About these data: all values are estimated by a machine-learned model of the named method and are neither calculated nor measured. Some random noise has been added.

In the case of Si substituting for Ge at the boundary between Ge(111) and a film of Hf5Si3 (remark: an idealized interface), the segregation energy from ML-DFT-r2SCAN is -0.1 eV.
The predicted segregation energy (minimum dopant energy over interface sites minus its energy within the semiconductor) for Au at an interstitial site in the interfacial region of Y5Ge3 (Mn5Si3 type)/Si(111) (remark: an idealized interface), using ML-DFT-r2SCAN, is about -2.9 eV.
In ML-DFT-r2SCAN, the bulk-to-interface segregation energy associated with the Ge-on-Si substitution at the boundary between Si(111) and a film of Yb (fcc) (remark: an idealized interface) is about -0.3 eV.
In the ML-DFT-r2SCAN description of one Sc atom in an interstitial position at the junction of Cr3Si and SiGe(110) (remark: an idealized interface), the dopant segregation energy is -2.6 eV.
For substitutional Si at an interface site in the Al0.8Y0.2O1.5/Ge(001) stack (remark: an idealized interface; a learned potential made the glass), ML-DFT-r2SCAN gives the segregation energy (minimum dopant energy over interface sites minus its energy within the semiconductor) as -1.60 eV.
Turning to a single Cl interstitial at an interface site in the Hf/Si(001) stack (remark: an idealized interface), the ML-DFT-r2SCAN segregation energy per dopant atom amounts to -1.4 eV.
System: Zn on Si(111) with interstitial Sc at the interface (remark: an idealized interface); functional: ML-DFT-r2SCAN; bulk-to-interface transfer energy (dopant energy at the best interface site minus that in the semiconductor): about -2.79 eV.
Applied to the Al interstitial located at the Si(110)/Yb (fcc) boundary (remark: an idealized interface), ML-DFT-r2SCAN gives the segregation energy (best interface site versus semiconductor bulk, negative values favour pile-up) as -2.8 eV.
Note on interstitial Zr at the Mg/Si(111) interface (remark: an idealized interface): solute segregation energy (energy with the dopant at its preferred interface site less that with it in the semiconductor) with ML-DFT-r2SCAN is -0.8 eV.
The table lists the ML-DFT-r2SCAN segregation energy (negative when the best interface site is more stable than a site inside the semiconductor) for the B-on-Si substitution at the buried interface of HfZn2-covered Si(110) (remark: an idealized interface) as -1.0 eV.
We consider one vanadium atom in an interstitial position placed at the Cr3Si-on-SiGe(001) interface (remark: an idealized interface), for which the ML-DFT-r2SCAN minimum segregation energy (interface minus semiconductor interior, at the most favourable site) is -3.1 eV.
For Cr3Si on Si(110) with P at a site normally held by Si at the interface (remark: an idealized interface), ML-DFT-r2SCAN gives the interface segregation energy (lowest-energy interface site minus semiconductor bulk site) as -0.7 eV.
ML-DFT-r2SCAN segregation energy (best interface site versus semiconductor bulk, negative values favour pile-up) for the C_Si substitutional defect in the interfacial region of YPd3 (relaxed from COD 1522384)/Si(001) (remark: an idealized interface): about -0.5 eV.
The ML-DFT-r2SCAN functional places the segregation energy per atom (most stable interface position minus a position inside the semiconductor) for HfZn2 on Si(110) with In occupying one Si site at the interface (remark: an idealized interface) at about -1.70 eV.
The ML-DFT-r2SCAN value of the segregation energy (dopant energy at the best interface site minus that inside the semiconductor) for a single vanadium interstitial at the boundary between Si(111) and a film of YGa2 (remark: an idealized interface) is -0.73 eV.
The ML-DFT-r2SCAN result for the dopant segregation energy (best interface site relative to the semiconductor interior, negative if the interface is preferred) of a single Se atom replacing Ge at the interface between ScSi (CrB type) and Ge(110) (remark: an idealized interface) is -2.41 eV.
We consider interstitial Ti at the boundary between Si(001) and a film of SiO1.22N0.52 (remark: an idealized interface; a learned potential made the glass), for which the ML-DFT-r2SCAN segregation energy (negative when the best interface site is more stable than a site inside the semiconductor) is -0.61 eV.
